compound; symmetry; system; method; remark; result
GaSi2; Pnnm; -; ML-r²SCAN; -; electrical resistivity at 300 K 16 μΩ cm
Na2Si6Sn2P14Pb9; C2/c; -; ML-r²SCAN+rVV10; -; compression modulus 42 GPa
Zn2PtGa; P2_1/m; -; ML-r²SCAN; -; predicted band gap E_g 0.0 eV
TaPt3/diamond(100); -; -; ML-r²SCAN with HSE06 band edges; this method failed a lab check; electron Schottky barrier 4.3 eV
Ga2SiTe; I-42d; Sb substitutional on Te; an ML model of the study of a defect (r²SCAN, against HSE06's band edges); further charges may be stable; defect formation energy E_f (E_F at midgap, most favorable chemical potentials) 0.0 eV
interface between Co(0001) and BP(110); -; -; ML-r²SCAN+rVV10 with HSE06 band edges; -; electron Schottky barrier 1.3 eV
NaLiMg2Zn2Al2Te8; P-4; temperature: 300; ML-r²SCAN; -; isotropic average of the lattice thermal conductivity tensor at 300 K without isotopic disorder (phonon Boltzmann equation, r2SCAN meta-GGA) 4 W/m-K
Cu2MgSi4O12; P-1; -; ML-r²SCAN+U; -; formation energy from the elements -2.4 eV atom⁻¹
amorphous Mg66Ni24B10 oxide; -; -; ML-r²SCAN+rVV10; a learned potential made the glass; formation energy -2.5 eV atom⁻¹
Nb2Co2GaSb; I-42d; -; ML-r²SCAN+rVV10; -; hole effective mass m_p* 1.0 m0
Zn2AgPdHf4; Amm2; -; ML-r²SCAN; -; compression modulus 131 GPa
Ag2GeS3; Cc; (010) surface, from the bulk band edges; ML-HSE; -; ionization potential 6.3 eV
Mn2Rh3Pt3; P222; -; ML-r²SCAN; -; shear modulus 103 GPa
V3Sr4; C2/m; -; ML-r²SCAN, quasi-harmonic to first order; -; α_V/3 at 300 K (r2SCAN) 17 ppm/K
Tl2Rb2Sb2I; Immm; -; ML-r²SCAN+rVV10; -; predicted band gap E_g 0.0 eV
crystalline Be3Ta electrode on a-HfSiO4; -; -; ML-r²SCAN; "a learned potential made the glass; this method failed a lab check"; effective workfunction Φ_eff 4.1 eV
In4Cu4Te6WSe2O2; P-1; -; ML-r²SCAN+rVV10; without LO-TO splitting; highest-frequency Γ mode without LO–TO splitting 611 cm⁻¹
Na2SiO3; Cmc21; Na vacancy; ML-HSE; further charges may be stable; (+/0) donor level above the valence band 0.1 eV
Sn4Te3Se; Cmmm; (100) surface; ML-RPBE; -; hydrogen adsorption energy calculated with the RPBE functional 0.9 eV
Rb3NaB4P8Se28; C2; -; ML-r²SCAN+rVV10; -; hole effective mass m_p* 4 m0
P-6m2 MoP(0001) on Pm-3m KMgF3(100); -; -; ML-r²SCAN+rVV10 with HSE06 band edges; this method failed a lab check; electron Schottky barrier 3.3 eV
Rb2HfF7; C2/c; -; ML-r²SCAN; -; CBM effective mass 22 m0
NiTi4O10; I41/a; (213) surface, from the bulk band edges; ML-r²SCAN; -; ionization potential 7.4 eV
(0001)-oriented GeCl surface; R-3m; -; ML-r²SCAN; -; ionization potential 6.2 eV